# Output of a DFT surrogate (not simulated directly)

* (520)-oriented SrYAuSe₃ surface (P2₁2₁2₁): an ML model of the study of adsorption in HSE06+D4 (starting from r²SCAN's structures) energy of adsorption of hydrogen from D4-corrected HSE06 0.76 eV
* (110)-oriented Ge₃InTe₄ surface (Pmn2₁): ML-RPBE RPBE adsorption energy of H 0.36 eV
* (001)-oriented Ac₅GeTe₄ surface (I4/m): ML-r2SCAN r2SCAN-calculated nitrogen adsorption energy ΔE_N -1.00 eV
* Na2Ti7Se12 (C2/m), (001) surface: an ML model of the study of adsorption in HSE06 (starting from r²SCAN+rVV10's structures) HSE06 adsorption energy of O 0.71 eV
* (101)-oriented Hf₂FePt surface (P4/mmm): ML-RPBE DFT-RPBE NH₂ adsorption energy -1.13 eV
* (112̄0)-oriented Cu₅Ge₃ surface (P6₃/mcm): ML-r2SCAN adsorption energy of OOH calculated with the r²SCAN functional 3.46 eV
* (210)-oriented NiZn₂Al surface (Pmmm): ML-RPBE RPBE adsorption energy of C 3.17 eV
* Sr3IrAu (C2/m), (11-2) surface: an ML model of the study of adsorption in HSE06 (starting from r²SCAN+rVV10's structures) HSE06 adsorption energy of H -0.68 eV
* Y2Nb2GeSi (P4mm), (112) surface: ML-RPBE RPBE adsorption energy of N -2.01 eV
* (101̄0)-oriented Li₂Ca₆Tl surface (P6̄2m): an ML model of the study of adsorption in HSE06+D4 (starting from r²SCAN's structures) energy of adsorption of sulfur from D4-corrected HSE06 -3.54 eV
* PdGe2 (C2/m), (100) surface: ML-r2SCAN adsorption energy of H₂O calculated with the r²SCAN functional -0.31 eV
* (0001)-oriented Sr₂Be₂Ga₂O₇ surface (P312): an ML model of the study of adsorption in HSE06+D4 (starting from r²SCAN's structures) energy of adsorption of fluorine from D4-corrected HSE06 0.72 eV